Surrogate-model predictions

α-Al2O3 in R-3c, Cd on Al's site next to Ti on Al's site by ML-estimated HSE06 → binding energy Eb (Cd_Al¹⁺ + Ti_Al¹⁺ ⇌ (Cd_Al–Ti_Al)²⁺, isolated defects minus complex) -0.17 eV
monoclinic hafnia, (Sn_Hf–Hᵢ) defect complex by estimated HSE06 → binding energy Eb (Sn_Hf⁰ + Hᵢ¹⁻ ⇌ (Sn_Hf–Hᵢ)¹⁻, isolated defects minus complex) 0.41 eV